Estimated by a model fitted to DFT

o-HfO2 (Pca21), Sr-on-Hf substitution adjacent to Ag substituting for Hf
functional: estimated HSE06
binding energy (positive if they attract) (Ag_Hf(-3) + Sr_Hf(-2) → Ag_Hf–Sr_Hf(-5)): -0.69 eV

monoclinic ZrO2, Ba on Zr's site next to Sr on Zr's site
functional: ML-predicted HSE06
binding energy of the -4 complex: -0.33 eV

α-Al2O3, substitutional Li on the Al site in the first coordination shell of the In-on-Al substitution
functional: ML-estimated HSE06
energy released by the reaction In_Al(0) + Li_Al(-1) → In_Al–Li_Al(-1): 0.24 eV

wurtzite GaN, K atom at an interstitial site beside Ti at a Ga site
functional: surrogate HSE06
binding energy for Ti_Ga(0) + K_i(+1) → Ti_Ga–K_i(+1): 0.21 eV

cubic diamond (C), Lu_C-V_C complex
functional: estimated HSE06
binding energy (positive if they attract) (Lu_C(-1) + v_C(-2) → Lu_C–v_C(-3)): 8.49 eV

β-Si3N4, one Cr atom in an interstitial position paired with Ta occupying one Si site at nearest-neighbour distance
functional: estimated HSE06
pair binding energy (Ta_Si(+1) + Cr_i(0) → Ta_Si–Cr_i(+1)): 1.17 eV

litharge-type SnO, complex of fluorine substituting for oxygen and phosphorus substituting for oxygen
functional: ML-predicted HSE06
charge-conserving binding energy for F_O(+1) + P_O(-1) → F_O–P_O(0): 0.36 eV

4H-SiC, complex of aluminum replacing a silicon atom and magnesium replacing a carbon atom
functional: ML-predicted HSE06
binding energy (attraction positive) for Al_Si(0) + Mg_C(+3) → Al_Si–Mg_C(+3): 1.69 eV

HfZrO4 (Pc), In_Zr-La_Hf complex, an ordered alloy
functional: ML-estimated HSE06
reaction energy gain for In_Zr(0) + La_Hf(+1) → In_Zr–La_Hf(+1): 0.89 eV

molybdenite (MoS2) (P63/mmc, #194), complex formed by the vanadium interstitial and sulfur-site carbon
functional: ML-DFT-HSE06
E_b for (C_S-vanadium_i)^+ from C_S^- + vanadium_i^2+ (energy cost of separating the pair): 1.98 eV

wurtzite AlN (P63mc), Li on Al's site next to interstitial O
functional: ML-estimated HSE06
neutral binding energy: 1.67 eV

α-quartz SiO2, C on O's site next to interstitial Li
functional: estimated HSE06
binding energy (positive if they attract) (between neutral defects): 4.11 eV

A-La2O3, Lu-on-La substitution as a nearest neighbour of the C-on-O substitution
functional: estimated HSE06
complex binding energy for total charge +2: 0.61 eV

bixbyite In2O3, Ni interstitial paired with Cu at a site normally held by In at nearest-neighbour distance
functional: ML-HSE06
stabilization energy of the pair in Cu_In(0) + Ni_i(+2) → Cu_In–Ni_i(+2): 0.83 eV

zinc-blende GaAs (F-43m), Sc in place of one Ga atom beside As substituting for Ga
functional: surrogate HSE06
binding energy (positive if they attract) (As_Ga(+1) + Sc_Ga(0) → As_Ga–Sc_Ga(+1)): 0.05 eV

silicon, N_i interstitial next to interstitial Na
functional: estimated HSE06
binding energy of the pair in charge state +1: 0.6 eV

rutile SnO2, nearest-neighbor pair of an extra, interstitial Cu atom and a Mo_Sn substitution
functional: ML-predicted HSE06
pair binding energy at total charge +3: -0.48 eV

β-Ga2O3, Sr_Ga-Li_i complex
functional: ML-HSE06
charge-neutral pair binding energy: 3.91 eV

MgO (Fm-3m), complex of N on the O sublattice and Ba on the Mg sublattice at nearest-neighbour separation
functional: ML-predicted HSE06
binding energy for Ba_Mg(0) + N_O(+1) → Ba_Mg–N_O(+1): 0.89 eV

B4 ZnO, Be on the Zn sublattice immediately neighbouring substitutional Si on the Zn site
functional: surrogate HSE06
binding energy (positive if they attract) (Be_Zn(0) + Si_Zn(+2) → Be_Zn–Si_Zn(+2)): 0.03 eV